Crystal, Symmetry, Case, Functional, Remark, Result
arsenic pentaselenide (As2Se5), "P2_12_12, No. 18", -, ML-r2SCANh, without LO-TO splitting, maximum zone-center phonon frequency (no LO-TO splitting) 322 cm^-1
BaGe(PO4)2, "C2/m, No. 12", substitutional Co on the O site, ML-r2SCAN with HSE06 band edges, further charges may be stable, (0/-1) CTL above the VBM 4.46 eV
interface between Sn3W and amorphous hafnium silicate, -, -, ML-r2SCAN meta-GGA, a learned potential made the glass, rigid work of separation 0.23 J m⁻²
Sc5Ti2Sn13, "P4/mmm, No. 123", (115) slab, ML-r2SCAN meta-GGA, -, workfunction 4.13 eV
LiIn2SnBr5, Cmc21, -, ML-HSE06 hybrid DFT, -, electronic contribution to the dielectric constant 5.19
Lu2Fe3Co4B3, "P6/mmm, No. 191", -, ML-r2SCAN meta-GGA, -, bulk modulus B_0 181 GPa
Cmcm ZrSi(001) on Pnma SnS(100), -, -, ML-r2SCAN+rVV10 with HSE06 band edges, this method failed a lab check, electron barrier height 0.33 eV
TaAl2SbO6, "Cmmm, No. 65", -, ML-r2SCAN+U, -, bulk modulus B_0 191 GPa
La2TiO5, Pnma, "(100) surface, from the bulk band edges", ML-HSE06 hybrid DFT, -, valence band maximum below the vacuum level 6.51 eV
Ba2Te2PbO7, "Pc, No. 7", (100) slab, ML-RPBE, -, DFT-RPBE adsorption energy E_ads of H 0.62 eV
Ga3AlTeSe3, P3m1, -, ML-HSE06 hybrid DFT, -, electronic contribution to the dielectric constant 6.85
TaPt5Zn, P4/mmm, (102) surface, ML-r2SCAN meta-GGA, -, workfunction 5.07 eV
BaSrRuS4, "I4mm, No. 107", (001) slab, "ML-BEEF-vdW, on RPBE's structures", -, E_ads of CO (BEEF-vdW) -0.47 eV
amorphous Ga47Zn40In13 oxide, -, -, ML-r2SCAN+rVV10, a learned potential made the glass, Young's modulus of elasticity 102 GPa
Mn9Au5Al2, "P4/mmm, No. 123", -, ML-r2SCAN meta-GGA, -, estimated VBM–CBM gap 0.00 eV
Sm4Mg7Ge6, "C2/m, No. 12", "neutral vacant Ge site, Ge-rich chemical potentials", ML-r2SCAN meta-GGA, -, formation enthalpy 2.53 eV